MgGa2SiN4 [I-42m, #121], Si-site Al / ML-r²SCAN with HSE06 band edges (remark: further charges may be stable) / (0/-) CTL above the VBM 0.86 eV
C9H20N2O4 [P21, #4], vacancy on the N sublattice / ML-r²SCAN with HSE06 band edges (remark: further charges may be stable) / (0/-) CTL above the VBM 4.47 eV